crystal & functional & remark & energy of formation from the elements [eV/atom] \\
\hline
Zr-P metallic glass (10 at.% P, balance Zr) & ML-r²SCAN & a learned potential made the glass & -0.21 \\